Calculated results with some random noise added

With approximate HSE06 hybrid DFT, we obtain for Be on Si's site next to vanadium (V, which isn't a vacancy) on Si's site in 4H-SiC (P63mc) (remark: at or just beyond a band edge in HSE06) a (-2/-3) triple acceptor level above the valence band of 3.82 eV.
Calculations on a vacancy on the Si sublattice and the Zn_Si substitutional defect on neighbouring sites in silicon with approximate HSE06 yield a thermodynamic charge transition level (0/-1) from the valence band of 0.42 eV.
Calculations on lithium substituting for aluminum next to scandium replacing an aluminum atom in wurtzite AlN with approximate HSE06 yield an energy of the 0/-1 transition above the valence band top of 1.38 eV.
With approximate HSE06, we obtain for a nearest-neighbor pair of the Si vacancy and a Hf_Si substitution in β-Si3N4 (remark: the host may rearrange around Hf_Si–v_Si(-1); the host may rearrange around Hf_Si–v_Si(-2); Hf_Si–v_Si can rearrange into a lower defect) a thermodynamic charge transition level (-1/-2) from the valence band of 2.1 eV.
With approximate HSE06, we obtain for C on the O site in bixbyite In2O3 (Ia-3) (remark: at or just beyond a band edge in HSE06) a ε(+2/-1) referenced to the valence band edge of 2.79 eV.
With approximate HSE06, we obtain for the Mg_Hf-Mg_Hf pair in HfO2 (Pca21) (remark: the host may rearrange around Mg_Hf–Mg_Hf(0)) a E(0/-2) − E_VBM of 0.82 eV.
Calculations on a vacancy left by a missing Ga atom as a nearest neighbour of substitutional Al on the Zn site in crystalline InGaZnO4, with Ga and Zn ordered in rows with approximate HSE06 (remark: the host may rearrange around Al_Zn–v_Ga(+1); Al_Zn–v_Ga(-2) can rearrange into a lower defect; Al_Zn–v_Ga can rearrange into a lower defect) yield a +1/-2 level, VBM-referenced of 1.48 eV.
Calculations on a complex of N substituting for O and substitutional Sr on the Hf sublattice in HfZrO4 (Pc) (an ordered alloy) with approximate HSE06 (remark: the host may rearrange around N_O–Sr_Hf(+3)) yield a position of the +3/+2 level above the VBM of 0.94 eV.
With approximate HSE06, we obtain for the nearest-neighbour configuration of a single Ga vacancy and a single Hf atom replacing Ga in β-Ga2O3 (remark: the host may rearrange around Hf_Ga–v_Ga(+1); Hf_Ga–v_Ga can rearrange into a lower defect) a transition level for +1/0 relative to the VBM of 0.66 eV.
With approximate HSE06, we obtain for one N atom in place of a host O atom next to F at a site normally held by O in wurtzite ZnO (remark: F_O–N_O(+5) has rearranged away from the named sites; F_O–N_O(+5) may not be converged) a transition level above valence band (+5/+1) of 0.33 eV.
Calculations on the C_Ga-V_Ga pair in wurtzite GaN (P63mc) with approximate HSE06 yield a +2/+1 charge-state transition energy above the VBM of 0.15 eV.
With approximate HSE06, we obtain for Zr on the Y site beside F on the O site in cubic Y2O3 (Ia-3) a position of the +2/+1 level above the VBM of 4.67 eV.
Calculations on the Re_Mo-Se_S pair in bulk 2H-MoS2 with approximate HSE06 yield a transition level above valence band (+1/0) of 1.11 eV.
Calculations on a vacant Al site immediately neighbouring one C atom in place of a host Al atom in α-Al2O3 with approximate HSE06 (remark: C_Al–v_Al(-4) may not be converged; C_Al–v_Al(-5) may not be converged) yield a location of ε(-4/-5) above the valence band edge of 7.18 eV.
Calculations on the O vacancy and Ti substituting for Mg on neighbouring sites in rock-salt MgO with approximate HSE06 yield a transition level above valence band (+1/0) of 4.36 eV.
Calculations on the nearest-neighbour configuration of a vacant O site and substitutional Sc on the Zr site in monoclinic ZrO2 with approximate HSE06 (remark: at or just beyond a band edge in HSE06) yield a thermodynamic charge transition level (-1/-2) from the valence band of 5.57 eV.
Calculations on As at an In site in zinc-blende InP with approximate HSE06 yield a +2/+1 ionization level above the VBM of 0.78 eV.
With approximate HSE06, we obtain for the first-neighbour pair formed by Si at a site normally held by Ga and S on the As sublattice in zinc-blende GaAs (F-43m) a transition level for +2/+1 relative to the VBM of 1.23 eV.
With approximate HSE06, we obtain for the Be_C-H_i pair in cubic diamond (C) a 0/-1 ionization level above the VBM of 0.69 eV.
Calculations on a Li atom at an interstitial site beside C replacing an O atom in α-quartz SiO2 with approximate HSE06 (remark: C_O–Li_i(+1) is lower with its parts further apart) yield a transition level for +1/0 relative to the VBM of 3.24 eV.
Calculations on N on the Se site in bulk 2H-WSe2 with approximate HSE06 yield a location of ε(0/-1) above the valence band edge of 0.37 eV.
Calculations on Si on the Hf sublattice as a nearest neighbour of a single H interstitial in hafnon, HfSiO4 with approximate HSE06 (remark: some electrons of Si_Hf–H_i(-3) may be the host's own) yield a transition level for -1/-3 relative to the VBM of 6.75 eV.
Calculations on an empty O lattice site next to the Sb-on-Ge substitution in rutile GeO2 (P42/mnm) with approximate HSE06 (remark: at or just beyond a band edge in HSE06) yield a location of ε(+1/0) above the valence band edge of 4.36 eV.
Calculations on substitutional N on the O site paired with a vacancy left by a missing O atom at nearest-neighbour distance in hexagonal La2O3 with approximate HSE06 (remark: a level of N_O–v_O may be missing) yield a ε(+1/0) − E_V of 3.91 eV.